# Estimates from a network trained on simulations for real and hypothetical materials

Bi(0001) on MgWO4(010) (wolframite structure)
functional: ML-r²SCAN+rVV10 with HSE06 band edges
Ec − EF at the interface: 1.09 eV

rhodium (111)/baddeleyite-type zirconia (111) stack
functional: ML-r²SCAN+rVV10 with HSE06 band edges
Ec − EF at the interface: 1.85 eV

tantalum (110)/yttrium orthosilicate (001) stack
functional: ML-r²SCAN+rVV10 with HSE06 band edges
Ec − EF at the interface: 2.47 eV

titanium aluminide (101)/cadmium fluoride (111) stack
functional: ML-r²SCAN+rVV10 with HSE06 band edges
Ec − EF at the interface: 0.10 eV

Au(001) on Ta3N5(110) (pseudobrookite structure)
functional: ML-r²SCAN+rVV10 with HSE06 band edges
Ec − EF at the interface: 0.60 eV

sodium (110)/lanthanum oxychloride (001) stack
functional: ML-r²SCAN+rVV10 with HSE06 band edges
Ec − EF at the interface: 0.50 eV

osmium (0001)/magnesium aluminate (001) stack
functional: ML-r²SCAN+rVV10 with HSE06 band edges
Ec − EF at the interface: 3.67 eV

rhodium (001)/YLF (101) stack
functional: ML-r²SCAN+rVV10 with HSE06 band edges
Ec − EF at the interface: 4.56 eV

rhodium (111)/magnesium fluoride (100) stack
functional: ML-r²SCAN+rVV10 with HSE06 band edges
Ec − EF at the interface: 3.15 eV

scandium trialuminide (111)/scandium disilicate (110) stack
functional: ML-r²SCAN+rVV10 with HSE06 band edges
Ec − EF at the interface: 1.51 eV

Sr(001) on Ca-ended CaZrO3(010) (orthorhombic perovskite structure)
functional: ML-r²SCAN+rVV10 with HSE06 band edges
Ec − EF at the interface: 0.79 eV

rhenium (0001)/yttrium oxyfluoride (0001) stack
functional: ML-r²SCAN+rVV10 with HSE06 band edges
Ec − EF at the interface: 2.97 eV

Nb(110) on KMgF3(110) (cubic perovskite structure)
functional: ML-r²SCAN+rVV10 with HSE06 band edges
Ec − EF at the interface: 2.80 eV

tin (100)/lead tungstate (101) stack
functional: ML-r²SCAN+rVV10 with HSE06 band edges
Ec − EF at the interface: 1.87 eV

Cu3Au (111)/lanthanum oxyorthosilicate (−101) stack
functional: ML-r²SCAN+rVV10 with HSE06 band edges
Ec − EF at the interface: 3.01 eV

Ni(001) on Sc2Si2O7(111) (thortveitite structure)
functional: ML-r²SCAN+rVV10 with HSE06 band edges
Ec − EF at the interface: 2.20 eV